## Si2CN (space group R-3m)
ML-DFT-r2SCAN results
elastic stiffness constant C12: 126 GPa

## Y3Fe7Sn2 (space group R-3m)
ML-DFT-r2SCAN results
elastic stiffness constant C12: 59 GPa

## HfTaPd4 (space group P4/mmm)
ML-DFT-r2SCAN results
elastic stiffness constant C12: 184 GPa

## Ti5Al2Sn (space group I4/mmm)
ML-DFT-r2SCAN results
elastic stiffness constant C12: 78 GPa

## Na6Li4Se5 (space group P-1)
ML-DFT-r2SCAN results
elastic stiffness constant C12: 18 GPa

## Hf4CNTe2 (space group P-3m1)
ML-DFT-r2SCAN results
elastic stiffness constant C12: 84 GPa

## KAuBr3 (space group I4/mmm)
ML-r²SCAN+rVV10 results
elastic stiffness constant C12: 13 GPa

## La4GaRh (space group F-43m)
ML-DFT-r2SCAN results
elastic stiffness constant C12: 38 GPa

## La2IrPd3Ge4 (space group P-4m2)
ML-DFT-r2SCAN results
elastic stiffness constant C12: 72 GPa

## BeTi5N6 (space group P-6c2)
ML-DFT-r2SCAN results
elastic stiffness constant C12: 155 GPa

## C22H18N4O6 (space group P-1)
ML-r²SCAN+rVV10 results
elastic stiffness constant C12: 11 GPa

## Ca2CdIr2 (space group Immm)
ML-DFT-r2SCAN results
elastic stiffness constant C12: 83 GPa

## Pd2Sb (space group P2/m)
ML-DFT-r2SCAN results
elastic stiffness constant C12: 116 GPa

## Y2MnRh5B2 (space group P4/mbm)
ML-DFT-r2SCAN results
elastic stiffness constant C12: 130 GPa

## La2Mg4AlRu (space group Amm2)
ML-DFT-r2SCAN results
elastic stiffness constant C12: 48 GPa

## NCa4Ge5Sn (space group P-6m2)
ML-DFT-r2SCAN results
elastic stiffness constant C12: 38 GPa